Output of a DFT surrogate for possibly hypothetical materials (not first-principles results)

With ML-r2SCAN meta-GGA, we obtain for Zn16Ti2La21Ge7C (#38) an atomization energy per atom of 3.74 eV per atom.
With ML-r2SCAN meta-GGA, we obtain for Pd5SnAg3GaMg7 (#38) an atomization energy per atom of 3.24 eV per atom.
Calculations on Y2Ru2Sn2Al (C2/m) with ML-r2SCAN meta-GGA yield an atomization energy per atom of 5.08 eV per atom.
With ML-r2SCAN meta-GGA, we obtain for U2N2Se (#164) an atomization energy per atom of 6.37 eV per atom.
With ML-r2SCAN meta-GGA, we obtain for TcGe (P4/mmm) an atomization energy per atom of 5.01 eV per atom.
Calculations on RhTiRuS4 (Cm) with ML-r2SCAN meta-GGA yield an atomization energy per atom of 4.95 eV per atom.
With ML-r2SCAN meta-GGA, we obtain for CdLi2O2 (#164) an atomization energy per atom of 3.68 eV per atom.
Calculations on B5Se6 (#162) with ML-r2SCAN+rVV10 yield an atomization energy per atom of 4.48 eV per atom.
With ML-r2SCAN meta-GGA, we obtain for Hf3Pd2Au4 (C2/m) an atomization energy per atom of 5.23 eV per atom.
With ML-r2SCAN meta-GGA, we obtain for RuY2Ca4C5 (#5) an atomization energy per atom of 5.34 eV per atom.
Calculations on Cs3KCd6S8 (P2221) with ML-r2SCAN meta-GGA yield an atomization energy per atom of 2.87 eV per atom.
With ML-r2SCAN+rVV10, we obtain for VInNi4 (#26) an atomization energy per atom of 4.69 eV per atom.
Calculations on BBiSiS5 (#11) with ML-r2SCAN+rVV10 yield an atomization energy per atom of 4.18 eV per atom.
Calculations on PbSi3C4 (P-43m) with ML-r2SCAN meta-GGA yield an atomization energy per atom of 5.57 eV per atom.
Calculations on Ca6Pd2Nb (P-6m2) with ML-r2SCAN meta-GGA yield an atomization energy per atom of 3.22 eV per atom.
With ML-r2SCAN meta-GGA, we obtain for BiAg4 (#139) an atomization energy per atom of 2.65 eV per atom.